Please note that all values here are machine-learned estimates of the indicated method's results, not actual calculations or measurements. Some random noise has been added.

Note that the ML-predicted DFT-r2SCAN dopant segregation energy (positive if the dopant prefers the semiconductor interior to every interface site) for Fe at an interstitial site placed at the Pt (fcc)-on-Si(110) interface (remark: an idealized interface) is about -1.81 eV.
The ML-predicted DFT-r2SCAN result for the segregation energy of an interface between LaIr₂ and Ge(001) containing one P atom in place of a host Ge atom (remark: an idealized interface) is -2.1 eV.
Checked the ML-predicted DFT-r2SCAN energy of segregation (dopant at the optimal interface site minus dopant in the semiconductor) for the Ni₂In₃ (relaxed from COD 1538148)/Si(001) heterointerface hosting one Zn atom in an interstitial position (remark: an idealized interface) and got about -2.02 eV.
For substitutional Ga on the Ge site at the interface of MoSi₂ on Ge(110) (remark: an idealized interface), the segregation energy (dopant energy at the best interface site minus that inside the semiconductor) expected from ML-predicted DFT-r2SCAN is 0.0 eV.
The entry for one Pd atom in an interstitial position where Nb₂Se₃ meets Si(110) (remark: an idealized interface) records the ML-predicted DFT-r2SCAN solute segregation energy (energy with the dopant at its preferred interface site less that with it in the semiconductor) as -1.9 eV.
In ML-predicted DFT-r2SCAN, the bulk-to-interface transfer energy (dopant energy at the best interface site minus that in the semiconductor) associated with one Ru atom in an interstitial position at the junction of a-Lu₀.₈Ti₀.₂O₁.₆ and Si(001) (remark: an idealized interface; a learned potential made the glass) is about -0.1 eV.
